Values estimated by a neural network for real and hypothetical materials (not simulated directly)

ML-DFT-r2SCAN gives Ag2InAlSe2S2 (P1) (at 300 K) a median speed (heat carriers) of 1.43 km/s.
ML-r2SCAN+U predicts that W$_{2}$SrS$_{3}$O$_{3}$ (P$\bar{1}$, No. 2) (300 K) has a median speed (heat carriers) of 2.17 km/s.
ML-DFT-r2SCAN gives GdNbO4 (I41/a) (at 300 K) a median speed (heat carriers) of 2.72 km/s.
ML-r2SCAN+U predicts that V$_{5}$CaO$_{7}$ (P2$_{1}$, No. 4) (300 K) has a median speed (heat carriers) of 3.76 km/s.